Estimated by a model fitted to DFT

tantalum(110) covered by Pd$_3$Sn(110)
functional: ML-estimated r²SCAN+rVV10
work of separation: 4.37 J/m²

lanthanum dihydride (111) covered by BaMoO$_3$(100)
functional: ML-estimated r²SCAN+rVV10
work of separation: 2.1 J/m²

palladium(111) in contact with B-terminated hafnium diboride (0001)
functional: ML-estimated r²SCAN+rVV10
remark: this method has passed no lab check, and failed one on pairs that react
work of separation: 4.58 J/m²

calcium(001) in contact with magnesium titanate (0001)
functional: ML-estimated r²SCAN+rVV10
remark: this method failed a lab check: a work of adhesion's change between two substrates
work of separation: 1.63 J/m²

tantalum arsenide (101) covered by thorium(111)
functional: ML-estimated r²SCAN+rVV10
work of separation: 3.03 J/m²

barium zincate (10$\bar{1}$2) covered by dimolybdenum nitride (001)
functional: ML-estimated r²SCAN+rVV10
remark: this method failed a lab check: work of separation
work of separation: 1.82 J/m²

strontium titanate (110) covered by zinc aluminate (100)
functional: ML-estimated r²SCAN+rVV10
work of separation: 2.76 J/m²

Y$_2$BiO$_2$(103) covered by TbMg(110)
functional: ML-estimated r²SCAN+rVV10
work of separation: 1.62 J/m²

Sr$_3$As$_4$(110) covered by praseodymium dihydride (110)
functional: ML-estimated r²SCAN+rVV10
remark: this method failed a lab check: work of separation
work of separation: 1.09 J/m²

Ti$_4$O$_5$(100) covered by gold(110)
functional: ML-estimated r²SCAN+rVV10
work of separation: 2.36 J/m²

zinc diarsenide (100) covered by tantalum digermanide (10$\bar{1}$1)
functional: ML-estimated r²SCAN+rVV10
remark: this method failed a lab check: work of separation
work of separation: 1.28 J/m²

hexagonal niobium nitride (10$\bar{1}$0) covered by aluminum(111)
functional: ML-estimated r²SCAN+rVV10
work of separation: 2.14 J/m²

CsCuO(110) covered by LaCuO$_2$(01$\bar{1}$2)
functional: ML-estimated r²SCAN+rVV10
work of separation: 0.61 J/m²

strontium oxide (100) covered by zirconium dihydride (101)
functional: ML-estimated r²SCAN+rVV10
remark: this method failed a lab check: work of separation
work of separation: 0.52 J/m²

zirconium monosulfide (001) covered by Cu$_2$SnTe$_3$(010)
functional: ML-estimated r²SCAN+rVV10
work of separation: 0.49 J/m²

Ti$_6$Ge$_5$(010) covered by Ru$_4$Si$_3$(001)
functional: ML-estimated r²SCAN+rVV10
work of separation: 4.18 J/m²

LuIr$_2$(111) covered by triiron aluminide (111)
functional: ML-estimated r²SCAN+rVV10
work of separation: 4.29 J/m²

barium peroxide (001) covered by LiGa(100)
functional: ML-estimated r²SCAN+rVV10
remark: this method failed a lab check: work of separation
work of separation: 1.49 J/m²

CdZnTe$_2$(001) [zincblende (100)] covered by SrTl(100)
functional: ML-estimated r²SCAN+rVV10
remark: this method failed a lab check: work of separation
work of separation: 1.31 J/m²

potassium trisulfide (010) covered by aluminum nitride (11$\bar{2}$0)
functional: ML-estimated r²SCAN+rVV10
work of separation: 0.82 J/m²

Fm-3m NaCl(100) on R-3m Ba2NF(10-14)
functional: ML-estimated r²SCAN+rVV10
work of separation: 0.59 J/m²

Im-3m Ta(100) on P63/mmc MoS2(0001)
functional: ML-estimated r²SCAN+rVV10
remark: this method failed a lab check: work of separation
work of separation: 2.23 J/m²

BST50(110) [perovskite (100)] covered by strontium peroxide (001)
functional: ML-estimated r²SCAN+rVV10
work of separation: 0.61 J/m²

Sr$_2$Ru$_3$O$_{10}$(10$\bar{1}$) covered by vanadium nitride (100)
functional: ML-estimated r²SCAN+rVV10
work of separation: 3.18 J/m²

magnesium tetraboride (001) covered by Si$_3$Ge(210) [diamond structure (310)]
functional: ML-estimated r²SCAN+rVV10
work of separation: 2.37 J/m²

monoclinic gallium oxide (100) covered by cesium lead chloride (110)
functional: ML-estimated r²SCAN+rVV10
work of separation: 0.3 J/m²

Cmcm NbB(001) on I4/mmm In(001)
functional: ML-estimated r²SCAN+rVV10
work of separation: 2.38 J/m²

TiAlN$_2$(001) [rock salt (100)] covered by Ti$_2$GaN(0001)
functional: ML-estimated r²SCAN+rVV10
work of separation: 3.2 J/m²

strontium hafnate (010) covered by NaTmS$_2$(10$\bar{1}$4)
functional: ML-estimated r²SCAN+rVV10
work of separation: 1.62 J/m²

tetragonal barium titanate (110) covered by bismuth oxyselenide (103)
functional: ML-estimated r²SCAN+rVV10
work of separation: 1.07 J/m²

scandium antimonide (100) covered by hexagonal yttrium disilicide (10$\bar{1}$0)
functional: ML-estimated r²SCAN+rVV10
work of separation: 1.15 J/m²

BaAgP(0001) covered by Ti$_4$O$_5$(101)
functional: ML-estimated r²SCAN+rVV10
remark: this method failed a lab check: work of separation
work of separation: 0.81 J/m²